| compound | space group | case | method | ionization energy [eV] |
|---|---|---|---|---|
| CuSbTeSe | Pnma | (001) surface | ML-r²SCAN+rVV10 | 4.91 |
| rhombohedral sodium zinc fluoride(11-26) | R3c, No. 161 | - | ML-r2SCAN meta-GGA | 7.24 |